# Surrogate-model predictions for known or invented materials (not first-principles results)

ML-RPBE run on scandium thorium nitride (Sc2ThN3) (No. 164), (10-16) surface plane finished: adsorption energy of O by RPBE = -1.92 eV
ML-r²SCAN with HSE06 band edges run on AlAs(001) covered by Ta3B4 (remark: this method failed a lab check) finished: electron barrier = 0.86 eV
ML-r²SCAN+rVV10 run on a-HfZrAlLaOx (Hf:Zr:Al:La = 59:21:16:4) (remark: a learned potential made the glass) finished: Young's modulus = 144 GPa
ML-r2SCAN meta-GGA run on Rh2Ga (Pbam), neutral Rh vacancy, Rh-rich finished: formation energy = 1.18 eV
ML-r2SCAN meta-GGA run on intermetallic K3V20In14 (No. 221) finished: plasma frequency = 1.53 eV
ML-r²SCAN+rVV10 with HSE06 band edges run on 1L-ZrSe2/Cu(110) interface (remark: this method failed a lab check) finished: electron barrier = 0.24 eV
ML-HSE06 hybrid DFT run on CdCaO4 (No. 2) finished: electronic permittivity = 3.32
ML-r2SCAN meta-GGA run on Co4Zn3Al (P-43n) (remark: without LO-TO splitting) finished: highest zone-center phonon = 334 cm⁻¹